ML estimates for possibly hypothetical materials (not calculations):

We ran ML-r2SCAN on In2AsP3 (space group Cmc21) and found that its real part of the refractive index is 3.28.

We ran ML-HSE06 on LaIrSbO6 (space group P312) and found that its real part of the refractive index is 2.11.

We ran ML-HSE06 on Cd7Si10Ag14Te28Se (space group P-1, no. 2) and found that its real part of the refractive index is 2.88.

When MgSnP2 (space group P-4m2, no. 115) is calculated with ML-r2SCAN, the real part of the refractive index is 2.89.

When PbS2 (space group I4/mcm) is calculated with ML-HSE06, the real part of the refractive index is 3.20.

We ran ML-r2SCAN and r2SCAN+rVV10 on AlAgS2 (space group Pnma, no. 62) and found that its real part of the refractive index is 2.32.

When ZnB2O4 (space group I4_1/a, no. 88) is calculated with ML-HSE06, the real part of the refractive index is 1.77.

We ran ML-HSE06 on FeCr2TiO6 (space group R3) and found that its real part of the refractive index is 2.39.

When Rb2SbH4 (space group P4_2/mnm, no. 136) is calculated with ML-r2SCAN, the real part of the refractive index is 1.87.

We ran ML-HSE06 on CdZn2O3 (space group Cc) and found that its real part of the refractive index is 2.07.

When BaZrWO6 (space group P-31c) is calculated with ML-r2SCAN, the real part of the refractive index is 1.95.

When CuZr2S2O6F6 (space group P-1, no. 2) is calculated with ML-HSE06, the real part of the refractive index is 1.596.

When ordered Ga0.2Al0.8Sb (space group Imm2, no. 44) is calculated with ML-HSE06, the real part of the refractive index is 3.25.

We ran ML-HSE06 on HgGeS (space group P3m1) and found that its real part of the refractive index is 3.20.

We ran ML-r2SCAN on Cu2CdSnS4 (space group I-42m, no. 121) and found that its real part of the refractive index is 3.08.

When Y2Se2S (space group Cmc2_1, no. 36) is calculated with ML-HSE06, the real part of the refractive index is 2.55.

We ran ML-r2SCAN and r2SCAN+rVV10 on PbSO4 (space group Pnma, no. 62) and found that its real part of the refractive index is 1.86.

When Cu2NiO3 (space group Pmmn, no. 59) is calculated with ML-HSE06, on the structure from r2SCAN+U+rVV10, of the electrons alone, at long wavelengths, the real part of the refractive index is 2.36.

We ran ML-r2SCAN, of the electrons alone, at long wavelengths on LaO(NO3) (space group Amm2) and found that its real part of the refractive index is 1.79.

When GeB5O7Cl3 (space group Cmc21) is calculated with ML-r2SCAN, the real part of the refractive index is 1.647.

We ran ML-r2SCAN+rVV10 and HSE06 on MnP2S6 (space group C2) and found that its real part of the refractive index is 2.90.

We ran ML-HSE06 on SnPb2SeF12 (space group P1, no. 1) and found that its real part of the refractive index is 1.617.

When Sr3Ho4O9 (space group R32, no. 155) is calculated with ML-r2SCAN, the real part of the refractive index is 1.92.

We ran ML-HSE06 on NiMoO4 (space group P2_1/c, no. 14) and found that its real part of the refractive index is 1.96.

We ran ML-r2SCAN on KHTeSF4 (space group P21) and found that its real part of the refractive index is 1.569.

We ran ML-r2SCAN and r2SCAN+rVV10 on ordered Sr0.25Ca0.75O (space group Ima2, no. 46) and found that its real part of the refractive index is 1.87.

When CaSrZnP2 (space group Cmc2_1, no. 36) is calculated with ML-HSE06, the real part of the refractive index is 2.83.

When KNbN2 (space group I4/m, no. 87) is calculated with ML-r2SCAN, of the electrons alone, at long wavelengths, the real part of the refractive index is 2.32.

We ran ML-HSE06, of the electrons alone, at long wavelengths on Sr5Nb4O15 (space group P-3m1, no. 164) and found that its real part of the refractive index is 2.06.

We ran ML-HSE06 on alpha-Gd2Si2O7 and found that its real part of the refractive index is 1.82.

When CsMgCl3 (space group Pm-3m) is calculated with ML-r2SCAN and r2SCAN+rVV10, the real part of the refractive index is 1.71.

When Na2Mg2CuP3 (space group P6_3/mmc, no. 194) is calculated with ML-r2SCAN, the real part of the refractive index is 2.83.